Estimates, from a fitted model

# ML-estimated elastic constant C11 [GPa]; ML-estimated bulk modulus [GPa]; ML-estimated Young's modulus [GPa]
Re0.05Os0.95 is 721, 410, 645
MnPdSi is 180, 120, 141
Co3Zr is 210, 165, 150
Na0.97Ca0.03F is 100, 47.1, 71
Cu2.9492Al0.9088Be0.1065Te0.0355 is 160, 127, 138
praseodymium titanate is 300, 169, 218
cubic P12Zr (space group Fm-3m, cubic) is 120, 43.2, 85
cubic KCs0.5Rb0.5Cl2 (space group Fm-3m, cubic) is 37, 16.8, 21.3
Ga2.34B0.585Ca0.081Ni0.069Al1.9Si3O12 is 240, 145, 174
hexagonal AlC2 (space group P6/mmm, hexagonal) is 300, 134, 183
Cs2F9MgNb is 55, 28.2, 43.9
CoO9P2Pb3 is 110, 66, 81
CeMn4Sn12 is 100, 63, 90
GaNbSe4 is 68, 33.4, 52
CoGaNd is 120, 73, 87
CrRu2Si is 440, 264, 363
Al0.8Co1.58Pd4.74W0.88 is 280, 203, 223
PbMg0.17Nb0.83O3 (space group Pm-3m) is 170, 103, 130
InSi2 is 110, 71, 78
Fe5Si is 270, 163, 210
LiBrO3 is 67, 30.4, 48.0
Ti2.7Co10.3 is 240, 187, 193
Mg0.8Ni0.2F2 is 160, 101, 144
SrMg0.32Ta0.68O3 is 260, 147, 217